# Estimates from a network trained on simulations (not first-principles results)

[ML-HSE06+SOC] SiGe (Ge fraction 0.875)/SiGe (Ge fraction 0.1875) heterojunction (substrate: Si₀.₈₁₂₅Ge₀.₁₈₇₅(110)) (remark: this method failed a lab check): electron barrier from the first layer into the second = -0.17 eV
[an ML model of a dielectric-dependent hybrid+SOC] β-In0.5Ga1.5O3/β-Al0.75Ga1.25O3 on β-Al1.25Ga0.75O3(010) (remark: this method failed a lab check): electron barrier from the first layer into the second = 1.45 eV
[ML-HSE06+SOC] AlGaAs (Al fraction 0.0625)/In₀.₇₅Al₀.₀₆₂₅Ga₀.₁₈₇₅As heterojunction (substrate: In₀.₅₆₂₅Ga₀.₄₃₇₅As(110)) (remark: this method failed a lab check): hole barrier from the first layer into the second = 0.05 eV
[ML-r2SCAN+U] tetragonal MoURb₂O₆ (I4/mmm): mean electron mass = 2.18 electron masses
[ML-r2SCAN+rVV10] F-43m SiC (110)/P6₃/mmc WSe₂ (0001) stack (remark: this method failed a lab check): work of separation = 0.36 J/m²
[ML-r2SCAN meta-GGA] orthorhombic RbZr₂Sb₃O₁₂ (Imm2) (remark: without LO-TO splitting): top optical phonon = 863 cm⁻¹
[ML-r2SCAN+rVV10] ScInS3 (R3m), temperature: 300: mean lattice thermal conductivity with one isotope of each element at 300 K by the Boltzmann equation in r2SCAN = 10.8 W/(m K)
[ML-r2SCAN meta-GGA] AlZr4C3 (Pm-3m): bulk modulus = 169 GPa
[ML-r2SCAN meta-GGA] monoclinic LaCN₂Cl (P2₁/m), (0 0 1) facet: ionization potential = 6.79 eV
[ML-r2SCAN+rVV10 with HSE06 band edges] R-3m RbLuO₂ (10-14)/I4/mmm Bi₂O₂Te (101) interface: valence offset (film less substrate) = -1.77 eV
[ML-HSE06 hybrid DFT] tetragonal CuMg₃Hf₆O₁₆ (I-42d): energy of formation = -3.21 eV per atom
[ML-r2SCAN+rVV10] hexagonal GaGeAsSe (P6₃mc), (11-20) facet, from the bulk band edges: ionization potential = 4.90 eV
[ML-r2SCAN+rVV10] Fm-3m Al (111)/P-3m1 HfTe₂ (0001) stack (remark: this method failed a lab check): work of separation = 0.47 J/m²
[ML-r2SCAN meta-GGA] Na2Ca3B5O8(CuO4)2(OH)2Cl (C2/c): hole mass = 13.5 m_e
[ML-r2SCAN with HSE06 band edges] BeCu/AlAs (001) interface (remark: this method failed a lab check): electron barrier = 0.90 eV
[ML-HSE06+SOC] InAsP (P fraction 0.6875)/AlAsSb (Sb fraction 0.375) heterojunction (substrate: AlAs₀.₄₃₇₅Sb₀.₅₆₂₅(001)) (remark: this method failed a lab check): hole barrier from the first layer into the second = -0.21 eV